1. silicon(111) with a tungsten disulfide (0001) overlayer: ML-r²SCAN+rVV10 interface dipole barrier 0.06 eV